Surrogate-model predictions

ML-HSE06 gives the lithium–vacancy complex (Li_i–Vac_Ga) in wurtzite GaN (remark: shallow levels aren't counted) an E(−1/−2) - E_VBM of 1.47 eV. ML-estimated HSE06 predicts that the fluorine–lanthanum complex (F_i–La_Ti) in rutile TiO2 (P42/mnm, no. 136) (remark: shallow levels aren't counted) has an E(0/−2) - E_VBM of 0.92 eV. surrogate HSE06 gives the copper–carbon complex (Cu_i–C_O) in alpha-Al2O3 (remark: shallow levels aren't counted) an E(0/−1) - E_VBM of 4.66 eV. estimated HSE06 gives the copper–calcium complex (Cu_Hf–Ca_Hf) in m-HfO2 (remark: shallow levels aren't counted) an E(−4/−5) - E_VBM of 3.75 eV. estimated HSE06 predicts that the copper–aluminum complex (Cu_Si–Al_Si) in diamond cubic Si (remark: shallow levels aren't counted) has an E(−1/−2) - E_VBM of 0.94 eV. ML-HSE06 predicts that Mg on Mo's site next to a vacancy of S in 2H-MoS2 (P63/mmc) (remark: shallow levels aren't counted) has an E(0/−1) - E_VBM of 0.57 eV. ML-HSE06 gives the potassium–nitrogen complex (K_i–N_C) in 4H-SiC (remark: shallow levels aren't counted) an E(+2/0) - E_VBM of 2.68 eV. ML-HSE06 gives the tellurium–calcium complex (Te_N–Ca_Al) in wurtzite AlN (remark: shallow levels aren't counted) an E(0/−1) - E_VBM of 5.51 eV. surrogate HSE06 predicts that Al on Si's site next to Ga on N's site in Si2N2O (Cmc21) (remark: shallow levels aren't counted) has an E(−1/−2) - E_VBM of 4.92 eV. ML-predicted HSE06 predicts that Ga on O's site next to S on O's site in alpha-quartz SiO2 (P3221) (remark: shallow levels aren't counted) has an E(+3/+2) - E_VBM of 1.53 eV. ML-HSE06 gives the nitrogen–manganese complex (N_O–Mn_Ga) in beta-Ga2O3 (remark: shallow levels aren't counted) an E(+3/+1) - E_VBM of 1.19 eV. surrogate HSE06 gives the cobalt–silicon complex (Co_i–Si_O) in zircon-type ZrSiO4 (remark: shallow levels aren't counted) an E(−1/−2) - E_VBM of 6.16 eV. estimated HSE06 gives Se on O's site next to a vacancy of Zr in HfZrO4 (Pc) (an ordered alloy) (remark: shallow levels aren't counted) an E(+2/0) - E_VBM of 1.95 eV. ML-estimated HSE06 gives the chromium–sodium complex (Cr_i–Na_Zn) in zinc-blende ZnS (remark: shallow levels aren't counted) an E(0/−1) - E_VBM of 2.73 eV. estimated HSE06 predicts that Zn on Y's site next to Zn on Y's site in cubic Y2O3 (Ia-3) (remark: shallow levels aren't counted) has an E(−2/−4) - E_VBM of 5.53 eV. ML-predicted HSE06 predicts that the vacancy–beryllium complex (Vac_Zn–Be_Zn) in sphalerite ZnTe (remark: shallow levels aren't counted) has an E(−1/−2) - E_VBM of 0.56 eV. estimated HSE06 predicts that Lu on La's site next to interstitial N in hexagonal La2O3 (P-3m1) (remark: shallow levels aren't counted) has an E(+3/+2) - E_VBM of 1.41 eV. estimated HSE06 predicts that the iron–boron complex (Fe_i–B_Ga) in zinc-blende GaAs (F-43m, no. 216) (remark: shallow levels aren't counted) has an E(+1/0) - E_VBM of 0.79 eV. estimated HSE06 gives the nitrogen–cobalt complex (N_C–Co_C) in cubic diamond (C) (remark: shallow levels aren't counted) an E(−1/−2) - E_VBM of 5.17 eV. estimated HSE06 gives the hydrogen–bismuth complex (H_Ge–Bi_Si) in zinc-blende Si0.5Ge0.5 (F-43m, no. 216) (an ordered alloy) (remark: shallow levels aren't counted) an E(0/−1) - E_VBM of 0.89 eV. ML-predicted HSE06 predicts that the manganese–carbon complex (Mn_i–C_i) in beta-Si3N4 (P63/m, no. 176) (remark: shallow levels aren't counted) has an E(0/−1) - E_VBM of 3.48 eV. ML-HSE06 predicts that the iron–arsenic complex (Fe_i–As_Ge) in argutite (GeO2) (remark: shallow levels aren't counted) has an E(+4/+3) - E_VBM of 0.26 eV. ML-estimated HSE06 gives K on B's site next to La on B's site in BN (F-43m) (remark: shallow levels aren't counted) an E(+1/0) - E_VBM of 0.9 eV. ML-HSE06 predicts that the chromium–vacancy complex (Cr_i–Vac_Sc) in C-type Sc2O3 (remark: shallow levels aren't counted) has an E(+3/+2) - E_VBM of 0.77 eV. estimated HSE06 predicts that the iron–tungsten complex (Fe_i–W_Zr) in monoclinic ZrO2 (P21/c, no. 14) (remark: shallow levels aren't counted) has an E(0/−1) - E_VBM of 4.64 eV. ML-HSE06 predicts that the lutetium–hafnium complex (Lu_Mg–Hf_Mg) in rock-salt MgO (remark: shallow levels aren't counted) has an E(+3/+2) - E_VBM of 4.74 eV. surrogate HSE06 predicts that the vacancy–oxygen complex (Vac_In–O_P) in zinc-blende InP (F-43m, no. 216) (remark: shallow levels aren't counted) has an E(0/−1) - E_VBM of 0.43 eV.